According to ML-r2SCAN, the Ga2AsSb(001)/Pd3B interface has an interfacial energy of 0.11 J/m^2.
At the ML-r2SCAN level, the Ge(110)/AuSn interface shows an interfacial energy of 0.63 J/m^2.
According to ML-r2SCAN, the 6H-SiC(0001)/Nb5Si3 interface has an interfacial energy of 2.48 J/m^2.
According to ML-r2SCAN, ScPt3 on InGaAs2(001) has an interfacial energy of 0.67 J/m^2.
At the ML-r2SCAN level, the In2AsP(001)/ScGa interface shows an interfacial energy of -0.74 J/m^2.
According to ML-r2SCAN, the Cd2SeTe(110)/Au3Cu interface has an interfacial energy of 0.63 J/m^2.
At the ML-r2SCAN level, the H-terminated diamond(110)/IrSi interface shows an interfacial energy of 1.01 J/m^2.
At the ML-r2SCAN level, the GaN(000-1)/LaCo5 interface shows an interfacial energy of 1.01 J/m^2.
At the ML-r2SCAN level, the 3C-SiC(100)/Sm interface shows an interfacial energy of 0.96 J/m^2.
According to ML-r2SCAN, the Si(100)/Sc5Si3 interface, with segregated H has an interfacial energy of 0.71 J/m^2.
At the ML-r2SCAN level, the GaSb(110)/WIr interface shows an interfacial energy of 1.03 J/m^2.
According to ML-r2SCAN, Co2Si on diamond(001) has an interfacial energy of 4.09 J/m^2.
At the ML-r2SCAN level, the diamond(110)/ZrZn interface shows an interfacial energy of 3.06 J/m^2.
According to ML-r2SCAN, the β-Ga2O3(-201)/CoAl interface has an interfacial energy of -1.59 J/m^2.
According to ML-r2SCAN, the AlGaSb2(001)/HfN interface has an interfacial energy of 1.05 J/m^2.
At the ML-r2SCAN level, the Ga2AsSb(001)/TaS2 interface shows an interfacial energy of 0.24 J/m^2.
According to ML-r2SCAN, Tl on CdZnTe2(001) has an interfacial energy of 0.15 J/m^2.
According to ML-r2SCAN, the InGaAs2(110)/TiSi interface has an interfacial energy of 0.91 J/m^2.
At the ML-r2SCAN level, the 3C-SiC(100)/Ti2N interface shows an interfacial energy of 1.66 J/m^2.
According to ML-r2SCAN, the ZnTe(001)/Ni2Ga3 interface has an interfacial energy of 1.13 J/m^2.
At the ML-r2SCAN level, the AlSb(110)/ScGe interface shows an interfacial energy of 0.50 J/m^2.
At the ML-r2SCAN level, ScNiGa2 on Si(111), with segregated Ir shows an interfacial energy of 0.04 J/m^2.
According to ML-r2SCAN, the CdSe(0001)/LaB6 interface has an interfacial energy of 0.18 J/m^2.
According to ML-r2SCAN, the AlGaN2(000-1)/Ti5Ge3 interface has an interfacial energy of 0.49 J/m^2.